{"formula": "Mg4Ag2Si5", "sg": "P2/m", "xc": "ML-r2SCAN meta-GGA", "mean sound speed [km/s]": 3.10}
{"formula": "CoPt9Mg2", "sg": "P4/mmm", "xc": "ML-r2SCAN meta-GGA", "mean sound speed [km/s]": 2.55}
{"formula": "La6Si2P", "sg": "P-62m", "xc": "ML-r2SCAN meta-GGA", "mean sound speed [km/s]": 2.23}
{"formula": "FeZrNbO6", "sg": "Cc", "xc": "ML-r²SCAN+U", "mean sound speed [km/s]": 4.36}
{"formula": "Mo11H10Cu2I2N2Se", "sg": "P-1", "xc": "ML-r²SCAN+rVV10", "mean sound speed [km/s]": 2.14}
{"formula": "BaCa2LaNi", "sg": "P4/mmm", "xc": "ML-r2SCAN meta-GGA", "mean sound speed [km/s]": 2.26}
{"formula": "AgGe2SiAs4", "sg": "Fmm2", "xc": "ML-r2SCAN meta-GGA", "mean sound speed [km/s]": 2.48}
{"formula": "Sc4Tb2CuGa", "sg": "R-3m", "xc": "ML-r2SCAN meta-GGA", "mean sound speed [km/s]": 2.71}